Estimates, from a fitted model

Columns: ML-estimated Debye temperature [kelvin]; ML-estimated formation enthalpy [eV per atom]; ML-estimated T_m [K]; ML-estimated linear thermal expansion coefficient [10⁻⁶/K]; ML-estimated average atomic volume [Å³ per atom]
NaMgAs2H2CO7 | 384 -1.66 790 19 11.86
FeAlCu2 | 371 -0.13 1200 16 12.45
Na8SnSe6 | 218 -1.12 1100 28 25.9
BPt8 | 235 -0.06 1700 9 14.18
CuSi18H30O4 | 321 -0.18 450 18 14.29
NbNiIn5 | 221 -0.17 1000 15 20.7
Mo4Ga20Ge | 280 -0.14 940 14 17.67
Au2In (No. 60) | 156 -0.17 840 20 18.60